Estimates, from a fitted model

Columns: ML-estimated highest phonon frequency [cm^-1]; ML-estimated volume per atom [Å³]; ML-estimated volume modulus [GPa]; ML-estimated enthalpy of formation [eV/atom]; ML-estimated tensile modulus [GPa]
Mn4AgSb5O17 | 757 12.14 160 -1.73 176
Sr2MgBN3 | 1711 15.54 79 -1.07 75
Cd(BrO3)2 (#19) | 847 15.68 24 -0.33 36.1
NaCu(GeO3)2 | 879 12.26 63 -1.71 89
lutetium hafnate | 809 12.70 180 -3.80 245
ZnCr2Te4 | 251 25.9 57 -0.47 65
Ni2RuH6 | 1401 6.20 140 0.03 154
Gd5Re2O12 | 752 13.39 160 -3.13 185